Sc₄As₂S₃ (space group P3̄m1), point defect Hᵢ by ML-HSE06 hybrid DFT (remark: further charges may be stable) → donor level (+1/0) above Ev 0.9 eV
MgCu₂GeTeSe₃ (space group C2) by ML-HSE06 hybrid DFT → high-frequency dielectric constant 8
Nb4BS4 (space group I4/mcm), (101) surface by ML-rev-vdW-DF2 → workfunction 5.7 eV
Cu(111)–Sn-terminated CaSnO₃(010) (orthorhombic perovskite type) interface by ML-r2SCAN+rVV10 with HSE06 band edges → n-type Schottky barrier 1.4 eV
Al₇GaN₈ (space group Cm), V_N migration, ion charge: -3, path: the easiest by ML-r2SCAN on a learned potential's paths → activation energy for migration 3.1 eV
Ga(010)–SnO₂(100) (rutile type) interface by ML-r2SCAN+rVV10 with HSE06 band edges → n-type Schottky barrier -0.6 eV
GaAsP (12.5% P)/Zn₀.₁₂₅Mg₀.₈₇₅S₀.₉₃₇₅Te₀.₀₆₂₅ heterostructure on a (001) In₀.₁₂₅Al₀.₈₇₅As substrate by ML-HSE06 with spin–orbit coupling (remark: this method failed a lab check) → ΔEv (GaAs₀.₈₇₅P₀.₁₂₅ relative to Zn₀.₁₂₅Mg₀.₈₇₅S₀.₉₃₇₅Te₀.₀₆₂₅) 1.7 eV
LaGa₂/AlGaSb₂(110) stack by ML-r2SCAN with HSE06 band edges (remark: this method failed a lab check) → n-type Schottky barrier 0.4 eV
Tc₂CeNb (space group Fm3̄m) by ML-r2SCAN meta-GGA → estimated E_gap 0.0 eV
silicon dioxide(210) surface (space group Fm3̄m), from the bulk band edges by ML-r2SCAN meta-GGA → VBM depth below vacuum 9.1 eV
C8H9BrS (space group P21/c) by ML-r2SCAN+rVV10 → hole effective mass 6 m_e
a-HfZrAlON (16.1 at.% Hf, 13.1 at.% Zr, 8.3 at.% Al, 45.6 at.% O and 16.9 at.% N) by ML-r2SCAN meta-GGA (remark: a learned potential made the glass) → static dielectric constant ε0 22
RuAuSe₄ (space group P2/m) by ML-r2SCAN meta-GGA → formation energy per atom -0.3 eV/atom
a-P-Sb (45 at.% Sb, balance P) by ML-r2SCAN+rVV10 (remark: a learned potential made the glass) → tensile modulus 34 GPa
GaSb/AlAsSb (81.25% Sb) heterostructure on a (001) GaSb substrate by ML-HSE06 with spin–orbit coupling (remark: this method failed a lab check) → ΔEv (GaSb relative to AlAs₀.₁₈₇₅Sb₀.₈₁₂₅) 0.5 eV
sulfate of potash (space group C2/m) by ML-r2SCAN meta-GGA → shear elastic modulus 16 GPa